Properties predicted by machine learning (not first-principles results):

Task: estimate the ML-r2SCAN result for trigonal MgBe2(PO4)2 (No. 163).
Answer: electronic permittivity by r2SCAN 2.61

Task: estimate the ML-r2SCAN+rVV10 result for O and Se on each other's sites in monoclinic Sb4Se3O3 (No. 11) (charge: 0).
Answer: energy to exchange two nearby atoms 0.82 eV

Q: What does ML-r2SCAN give for Y solute in Au at 800 K?
A: The free energy of segregation to grain boundaries is -0.39 eV.

Q: What does ML-r2SCAN+U+rVV10 give for Rb3MnCl7 (P4/mbm)?
A: The hole mass is 3.9 m_e.

Task: estimate the ML model of a learned potential result for amorphous Sb41Se59.
Answer: density 5.20 g/cm³

Q: What does ML-RPBE give for the tetragonal ZnGa5Sn(001) surface (No. 123)?
A: The adsorption energy of O by RPBE is 0.60 eV.

Task: estimate the ML-r2SCAN+rVV10 result for RuP2(010) (Pnnm) grown on NiGe(101) (Pnma) (remark: this method failed a lab check).
Answer: work of separation 2.41 J/m²

Q: What does ML-HSE06 + SOC give for the interface of In0.1875Ga0.8125As0.6875Sb0.3125 with In0.6875Al0.3125As0.625P0.375 on InP(001) (remark: this method failed a lab check)?
A: The hole barrier from the first layer into the second is 0.60 eV.